Surrogate-model predictions

compound & space group & case & method & result \\
\hline
cubic O$_{3}$Y$_{2}$ & - & boron-for-yttrium substitution paired with the hydrogen interstitial (B$_\text{Y}$–H$_\text{i}$) & ML-predicted HSE06 & complex binding energy for (B$_\text{Y}$-H$_\text{i}$)$^{+1}$ from B$_\text{Y}^{0}$ + H$_\text{i}^{+1}$ (isolated defects minus complex) 1.07 eV \\
wurtzite GaN & - & beryllium-for-gallium substitution paired with a zirconium-for-gallium substitution (Be$_\text{Ga}$–Zr$_\text{Ga}$) & ML-predicted HSE06 & complex binding energy for neutral pair from neutral constituents (isolated defects minus complex) 3.39 eV \\
rhombohedral perovskite AlLaO$_{3}$ & - & titanium-for-lanthanum substitution paired with a missing lanthanum atom (Ti$_\text{La}$–v$_\text{La}$) & ML-predicted HSE06 & complex binding energy for neutral pair from neutral constituents (isolated defects minus complex) 3.4 eV \\
zinc-blende ZnS & F-43m & vacancy of Zn next to interstitial Ni & surrogate HSE06 & complex binding energy for (v$_\text{Zn}$-Ni$_\text{i}$)$^{+2}$ from v$_\text{Zn}^{0}$ + Ni$_\text{i}^{+2}$ (isolated defects minus complex) 1.27 eV \\
2H-MoS$_{2}$ & - & carbon-for-sulfur substitution paired with a zirconium-for-molybdenum substitution (C$_\text{S}$–Zr$_\text{Mo}$) & ML-predicted HSE06 & complex binding energy for neutral pair from neutral constituents (isolated defects minus complex) 0.77 eV \\
monoclinic ZrO2 & P21/c & Be on Zr's site next to N on O's site & surrogate HSE06 & complex binding energy for neutral pair from neutral constituents (isolated defects minus complex) 3.33 eV \\
zinc-blende InP & F-43m & S on P's site next to interstitial Fe & estimated HSE06 & complex binding energy for Fermi energy at mid-gap (isolated defects minus complex) -0.25 eV \\
alpha-quartz O$_{2}$Si & - & aluminum-for-silicon substitution paired with an iron-for-silicon substitution (Al$_\text{Si}$–Fe$_\text{Si}$) & surrogate HSE06 & complex binding energy for neutral pair from neutral constituents (isolated defects minus complex) 1 eV \\
CuAu-type As$_{2}$GaIn & - & titanium-for-gallium substitution paired with a titanium-for-indium substitution (Ti$_\text{Ga}$–Ti$_\text{In}$), alloy with ordered site occupancy & estimated HSE06 & complex binding energy for (Ti$_\text{Ga}$-Ti$_\text{In}$)$^{+2}$ from Ti$_\text{Ga}^{+1}$ + Ti$_\text{In}^{+1}$ (isolated defects minus complex) -0.23 eV \\
4H-CSi & - & selenium-for-carbon substitution paired with the carbon self-interstitial (Se$_\text{C}$–C$_\text{i}$) & surrogate HSE06 & complex binding energy for Fermi energy at the conduction band edge (isolated defects minus complex) 1.61 eV \\
A-type La$_{2}$O$_{3}$ & - & hafnium-for-lanthanum substitution paired with a tantalum-for-lanthanum substitution (Hf$_\text{La}$–Ta$_\text{La}$) & estimated HSE06 & complex binding energy for (Hf$_\text{La}$-Ta$_\text{La}$)$^{-3}$ from Hf$_\text{La}^{-1}$ + Ta$_\text{La}^{-2}$ (isolated defects minus complex) 0.38 eV \\
bromellite (BeO) & - & lanthanum-for-beryllium substitution paired with an yttrium-for-beryllium substitution (La$_\text{Be}$–Y$_\text{Be}$) & ML-estimated HSE06 & complex binding energy for neutral pair from neutral constituents (isolated defects minus complex) 2.28 eV \\